Machine-learning estimates, not calculations

{"formula": "4H-carborundum", "case": "C-vacancy-assisted migration of C-site Ti, q = +2", "xc": "ML-DFT-r2SCAN", "migration barrier [eV]": 5.61}